Approximate values: calculated results with some random noise added.

System: SrHf0.5Sn0.5O3/SrZrO3 on SrZrO3(001) (remark: this method failed a lab check: barrier for electrons); functional: approximate dielectric-dependent hybrid+SOC; conduction band offset of SrZrO3 with respect to SrHf0.5Sn0.5O3: about -0.24 eV.
Based on approximate HSE06+SOC, the conduction band offset of GaSb with respect to Hg0.375Zn0.0625Cd0.5625Se for a Hg0.375Zn0.0625Cd0.5625Se/GaSb heterostructure on a (110) GaSb substrate (remark: this method failed a lab check: barrier for electrons) is estimated at 1.03 eV.
This section concerns Hg0.625Mg0.375Se/Hg0.1875Mg0.8125S0.0625Se0.9375 on InP(001), whose conduction band offset of Hg0.1875Mg0.8125S0.0625Se0.9375 with respect to Hg0.625Mg0.375Se in approximate HSE06+SOC is 1.0 eV.
Within the approximate HSE06+SOC approximation, the conduction band offset of In0.75Ga0.25As with respect to InAs0.0625P0.9375 for an InAs0.0625P0.9375/In0.75Ga0.25As heterostructure on a (001) In0.75Ga0.25As substrate takes the value -0.17 eV.
System: Si0.75Ge0.25/Si0.875Ge0.125 on Si(001); functional: approximate HSE06+SOC; conduction band offset of Si0.875Ge0.125 with respect to Si0.75Ge0.25: 0.29 eV.
The entry for an In0.4375Al0.5625As0.75Sb0.25/In0.3125Al0.3125Ga0.375As heterostructure on a (001) InP substrate records the approximate HSE06+SOC conduction band offset of In0.3125Al0.3125Ga0.375As with respect to In0.4375Al0.5625As0.75Sb0.25 as about -0.17 eV.
Based on approximate HSE06+SOC, the conduction band offset of In0.5Ga0.5As with respect to AlAs for an AlAs/In0.5Ga0.5As heterostructure on a (001) AlAs substrate is estimated at about -0.75 eV.
The short answer is that the approximate dielectric-dependent hybrid+SOC conduction band offset of Sr0.5Pb0.5HfO3 with respect to KNbO3 for KNbO3/Sr0.5Pb0.5HfO3 on Sr0.5Pb0.5HfO3(001) (remark: this method failed a lab check: barrier for electrons) is 2.05 eV.
With exchange and correlation described by approximate HSE06+SOC, the conduction band offset of In0.0625Al0.5625Ga0.375As0.75P0.25 with respect to Al0.3125Ga0.6875As for an Al0.3125Ga0.6875As/In0.0625Al0.5625Ga0.375As0.75P0.25 heterostructure on a (001) GaAs substrate is about -0.05 eV.
The approximate HSE06+SOC functional places the conduction band offset of GaAs0.125Sb0.875 with respect to InAs for InAs/GaAs0.125Sb0.875 on InAs(001) at about 0.72 eV.
The approximate dielectric-dependent hybrid+SOC number for the conduction band offset of K0.5Ag0.5Ta0.75Sb0.25O3 with respect to CaSn0.75Ti0.25O3 of CaSn0.75Ti0.25O3/K0.5Ag0.5Ta0.75Sb0.25O3 on K0.5Ag0.5Ta0.75Sb0.25O3(001) (remark: this method failed a lab check: barrier for electrons) is -0.9 eV.
Note that the approximate HSE06+SOC conduction band offset of AlAs0.375P0.625 with respect to Al0.5625Ga0.4375As for an Al0.5625Ga0.4375As/AlAs0.375P0.625 heterostructure on a (001) GaAs substrate is -0.38 eV.
